Neural-network predictions for known or invented materials (not simulated directly):

AsO$_{2}$Cl in Cm by ML-r²SCAN+rVV10 → modulus of rigidity 14.5 GPa
ScTaGa$_{4}$ in Immm by ML-DFT (r2SCAN) → modulus of rigidity 75 GPa
Mn$_{16}$AlZn$_{14}$Co$_{28}$C$_{8}$ in I4/mmm by ML-DFT (r2SCAN) → modulus of rigidity 92 GPa
Fe$_{6}$PdSi in Fm$\bar{3}$m by ML-DFT (r2SCAN) → modulus of rigidity 65 GPa
TlCuS2 in I-42d by ML-r²SCAN+rVV10 → modulus of rigidity 23.7 GPa
Ca$_{3}$Rh$_{2}$Sn$_{7}$ in Cmmm by ML-DFT (r2SCAN) → modulus of rigidity 21.3 GPa
W$_{2}$Ir$_{2}$PtB$_{5}$ in Imm2 by ML-DFT (r2SCAN) → modulus of rigidity 164 GPa
Co4InGe3 in I4/mcm by ML-DFT (r2SCAN) → modulus of rigidity 69 GPa
Al4V2GaPd4 in P4/mmm by ML-DFT (r2SCAN) → modulus of rigidity 59 GPa
ScAl$_{7}$ in Fm$\bar{3}$m by ML-DFT (r2SCAN) → modulus of rigidity 45.9 GPa
Y$_{3}$Ni$_{2}$PdSn$_{3}$ in P$\bar{6}$2m by ML-DFT (r2SCAN) → modulus of rigidity 55 GPa
CaAcCdCuNi in P3m1 by ML-DFT (r2SCAN) → modulus of rigidity 18.4 GPa